Neural-network predictions for possibly hypothetical materials (not calculations).

crystal, space group, functional, ΘD [K]
Sr5LaTe6, C2/m, ML-r2SCAN+rVV10, 219
Hf3V, Fm-3m, ML-r2SCAN, 256
ordered Mg0.5Hg0.25Cd0.25Se, I-42m, ML-r2SCAN+rVV10, 191
LiIn2N2H11, P21/c, ML-r2SCAN+rVV10, 259
Y4SiAg, P4/mmm, ML-r2SCAN, 276
As10In15P7Te3, I4/mmm, ML-r2SCAN+rVV10, 266
Au7Cu, Fm-3m, ML-r2SCAN, 146
Ba4MnP4, P4_2/nmc, ML-r2SCAN+rVV10, 214
O2Te3Zr8, C2/m, ML-r2SCAN, 341
AlGe2Ni2, P4_2/mnm, ML-r2SCAN, 399
RhSbSc, P-62c, ML-r2SCAN, 331
La6Mg5Sc, Cmmm, ML-r2SCAN, 215
AgC4IrN4, P2/c, ML-r2SCAN, 199
Mg4SrZn5, P4/mmm, ML-r2SCAN, 290
Gd3Hf3Nb12Si5, Pmmm, ML-r2SCAN, 341
Au5SiTl, P4/mmm, ML-r2SCAN, 137
Ga12LaRh2Zn2, I4mm, ML-r2SCAN, 292
ordered Zr0.25Ti0.75Nb2Bi2, P6_3/mmc, ML-r2SCAN, 264
CaAu3Cd2, P63/mmc, ML-r2SCAN, 173
AlGe2P2RuSc12, I4/m, ML-r2SCAN, 396
Ga2Re2Sc3, C2/m, ML-r2SCAN, 342
Ga4HgMnN4Se4, I-4, ML-r2SCAN, 309
Cu6PdSb, P4/mmm, ML-r2SCAN, 283
Co4Ge2Hf3, Imm2, ML-r2SCAN, 380
B3Cd3Pt4, I-43d, ML-r2SCAN, 256
AuSrZn4, Pmma, ML-r2SCAN, 216
Ac5N4O, Immm, ML-r2SCAN, 297
Ag3Pd4Zr, I4/mmm, ML-r2SCAN, 284
C5HfTa5, C2/m, ML-r2SCAN, 516
HfNi6Sn4, P-6m2, ML-r2SCAN, 238
Ba3Ga2O14Si4, P321, ML-r2SCAN, 491
Mn6Si6Y, P6/mmm, ML-r2SCAN, 641